Estimated by a model fitted to DFT

surrogate HSE predicts that S on O's site next to S on O's site in hexagonal La2O3 (P-3m1) (remark: shallow levels aren't counted) has a (4+/2+) thermodynamic transition level below the conduction band edge of 3.45 eV.
ML-estimated HSE predicts that the vacancy-lanthanum pair (V_Hf–La_Hf) in monoclinic ordered Hf0.5Zr0.5O2 (Pc) (alloy in an ordered configuration) (remark: shallow levels aren't counted) has a (2-/3-) thermodynamic transition level below the conduction band edge of 3.67 eV.
ML-estimated HSE predicts that Al on Si's site next to Ga on Si's site in diamond cubic Si (Fd-3m) (remark: shallow levels aren't counted) has a (-/2-) thermodynamic transition level below the conduction band edge of 0.29 eV.
ML-predicted HSE gives the sodium-arsenic pair (Na_Sr–As_Sr) in tetragonal strontium titanium oxide (remark: shallow levels aren't counted) a (0/2-) thermodynamic transition level below the conduction band edge of 0.56 eV.
ML-predicted HSE gives B on In's site next to Hf on In's site in bixbyite In2O3 (Ia-3) (remark: shallow levels aren't counted) a (2+/+) thermodynamic transition level below the conduction band edge of 2.19 eV.
estimated HSE predicts that the tin-germanium pair (Sn_Si–Ge_Si) in β-trisilicon tetranitride (P6_3/m) (remark: shallow levels aren't counted) has a (0/2-) thermodynamic transition level below the conduction band edge of 1.58 eV.
ML-estimated HSE gives the fluorine-fluorine pair (F_i–F_Se) in 2H-tungsten(IV) selenide (P6_3/mmc) (remark: shallow levels aren't counted) a (0/-) thermodynamic transition level below the conduction band edge of 0.03 eV.
ML-HSE gives the vacancy-vacancy pair (V_Al–V_Al) in alpha-aluminium oxide (R-3c) (remark: shallow levels aren't counted) a (-/2-) thermodynamic transition level below the conduction band edge of 6.29 eV.
surrogate HSE predicts that the hydrogen-iodine pair (H_i–I_O) in o-hafnium dioxide (Pca2_1) (remark: shallow levels aren't counted) has a (2+/0) thermodynamic transition level below the conduction band edge of 2.31 eV.
ML-HSE predicts that Be on Ga's site next to interstitial N in wurtzite GaN (P63mc) (remark: shallow levels aren't counted) has a (+/0) thermodynamic transition level below the conduction band edge of 2.17 eV.
surrogate HSE gives the lanthanum-fluorine pair (La_B–F_N) in cubic boron nitride (F-43m) (remark: shallow levels aren't counted) a (0/-) thermodynamic transition level below the conduction band edge of 0.59 eV.
ML-HSE gives Cu on Ga's site next to Li on Ga's site in beta-Ga2O3 (C2/m) (remark: shallow levels aren't counted) a (0/-) thermodynamic transition level below the conduction band edge of 2.5 eV.
estimated HSE predicts that the cobalt-tantalum pair (Co_i–Ta_Zn) in zinc(II) selenide (remark: shallow levels aren't counted) has a (2+/+) thermodynamic transition level below the conduction band edge of 0.8 eV.
ML-HSE predicts that the cobalt-nitrogen pair (Co_i–N_O) in C-type yttrium(III) oxide (remark: shallow levels aren't counted) has a (4+/2+) thermodynamic transition level below the conduction band edge of 4.63 eV.
estimated HSE predicts that Mg on B's site next to Ta on B's site in cubic BAs (F-43m) (remark: shallow levels aren't counted) has a (+/0) thermodynamic transition level below the conduction band edge of 0.76 eV.